Properties predicted by machine learning (not simulated directly):

Calculations on a two-layer Li2CrS4 slab with ML-r2SCAN+rVV10 (remark: this method failed a lab check) yield an energy per unit area required to separate the layers of 0.252 J/m^2.
With an ML model of the study of adsorption in HSE06 (starting from r2SCAN's structures), we obtain for Ta2GaC(10-10) surface (space group P63/mmc, No. 194) a DFT-HSE06 adsorption energy of atomic chlorine of -1.87 eV.
With ML-r²SCAN, we obtain for Sc4Pt7Sn2 (space group Pbam) a shear modulus of elasticity of 53 GPa.
Calculations on Ba3As2P (space group P-62m, No. 189) with ML-r2SCAN+rVV10 yield a shear modulus of elasticity of 19.4 GPa.
Calculations on a two-layer CrO2F2 slab with ML-r2SCAN+rVV10 (remark: this method failed a lab check) yield an energy per unit area required to separate the layers of 0.248 J/m^2.
With ML-r²SCAN, we obtain for a neutral carbon-site vacancy (V(C)) in Ta2OC3 (space group C2/m, No. 12) (C-rich) a defect formation enthalpy ΔHf of -0.28 eV.
Calculations on the (201) surface of V3AgPdAu (space group C2/m) with ML-r²SCAN yield a work function Φ of 4.17 eV.
With ML-HSE06, we obtain for the (100) surface of Cs14Mg9H32 (space group Pnma) (from the bulk band edges) a VBM depth below vacuum of 4.61 eV.